Surrogate-model predictions

* Re(0001)/GeO2(101) (rutile structure) interface: estimated r2SCAN+rVV10 (remark: this method failed a lab check: a work of adhesion's change between two substrates) reversible work per unit area to separate the interface into two free surfaces 2.2 J m-2
* MAX-phase Ti2GaN(0001)/hexagonal NbN(10-12) interface: estimated r2SCAN+rVV10 work per unit area to separate the interface into two free surfaces 4.81 J m-2
* TiSi2(111) (Fddd)/TaN(10-11) (P-6m2) interface: estimated r2SCAN+rVV10 work per unit area to separate the interface into two free surfaces 3.38 J m-2
* P-62m TaN(10-11) on Pcca BiGaO3(001): estimated r2SCAN+rVV10 (remark: this method failed a lab check: work of separation) work per unit area to separate the interface into two free surfaces 1.84 J m-2
* cubic Cs2TeCl6(100)/cubic CaO(100) interface: estimated r2SCAN+rVV10 work per unit area to separate the interface into two free surfaces 0.21 J m-2
* cubic V3Sn(100)/cubic LaH2(111) interface: estimated r2SCAN+rVV10 work per unit area to separate the interface into two free surfaces 2 J m-2
* cubic CaO(100)/hexagonal BaNiO3(11-20) interface: estimated r2SCAN+rVV10 work per unit area to separate the interface into two free surfaces 0.82 J m-2
* cubic Fe(100)/rhombohedral LiPb(11-20) interface: estimated r2SCAN+rVV10 work per unit area to separate the interface into two free surfaces 2.38 J m-2
* Pm-3m SmRh(111) on Fm-3m Rb2PbCl6(111): estimated r2SCAN+rVV10 (remark: this method failed a lab check: work of separation) work per unit area to separate the interface into two free surfaces 2.52 J m-2
* CsCl-type LiTl(111)/rock-salt HgPo(100) interface: estimated r2SCAN+rVV10 work per unit area to separate the interface into two free surfaces 1.29 J m-2
* P63/m Nb3S4(10-10) on C2/m Pt3Si(10-1): estimated r2SCAN+rVV10 work per unit area to separate the interface into two free surfaces 1.88 J m-2
* La(001)/TaSi2(0001) (C40 structure) interface: estimated r2SCAN+rVV10 (remark: this method has passed no lab check, and failed one on pairs that react) reversible work per unit area to separate the interface into two free surfaces 2.82 J m-2
* orthorhombic Pd2B(110)/tetragonal NbPd3(101) interface: estimated r2SCAN+rVV10 work per unit area to separate the interface into two free surfaces 3.78 J m-2
* Pmmn CuTe(001) on I41/amd Sn(101): estimated r2SCAN+rVV10 work per unit area to separate the interface into two free surfaces 0.46 J m-2
* face-centered cubic Ag(100)/tetragonal Ni3P(110) interface: estimated r2SCAN+rVV10 work per unit area to separate the interface into two free surfaces 2.1 J m-2
* hexagonal PtSn(10-10)/tetragonal BaSrTi2O6(110) [perovskite (100)] interface: estimated r2SCAN+rVV10 (remark: this method failed a lab check: work of separation) work per unit area to separate the interface into two free surfaces 0.97 J m-2
* tetragonal CdSnP2(110)/tetragonal ZnSnP2(110) interface: estimated r2SCAN+rVV10 work per unit area to separate the interface into two free surfaces 1.74 J m-2
* La(001) on BaWO4(101) (scheelite structure): estimated r2SCAN+rVV10 (remark: this method failed a lab check: a work of adhesion's change between two substrates) reversible work per unit area to separate the interface into two free surfaces 0.8 J m-2
* Fm-3m HfC(100) on F-43m LiAlGe(110): estimated r2SCAN+rVV10 (remark: this method failed a lab check: work of separation) work per unit area to separate the interface into two free surfaces 1.4 J m-2
* cubic LaZn(100)/rhombohedral KNdTe2(10-11) interface: estimated r2SCAN+rVV10 (remark: this method failed a lab check: work of separation) work per unit area to separate the interface into two free surfaces 0.81 J m-2
* tetragonal BaAl2Te4(100)/cubic KCl(100) interface: estimated r2SCAN+rVV10 work per unit area to separate the interface into two free surfaces 0.17 J m-2
* rock-salt MgO(100)/rhombohedral NaHoS2(10-14) interface: estimated r2SCAN+rVV10 work per unit area to separate the interface into two free surfaces 0.48 J m-2
* cubic TaN(100)/NaTl-type LiGa(111) interface: estimated r2SCAN+rVV10 work per unit area to separate the interface into two free surfaces 1.57 J m-2
* F-43m InAs(111)A on F-43m InP(111)A: estimated r2SCAN+rVV10 work per unit area to separate the interface into two free surfaces 1.61 J m-2